Machine-learning estimates, not calculations

P-6m2 MoP(10-10) on Im-3m Na(100); ML-predicted r²SCAN+rVV10; ideal work of separation 1.72 J/m^2
TaN(10-10) (P-6m2)/rhombohedral TlSbTe₂(01-12) junction; ML-predicted r²SCAN+rVV10 (remark: this method failed a lab check: work of separation); ideal work of separation 0.46 J/m^2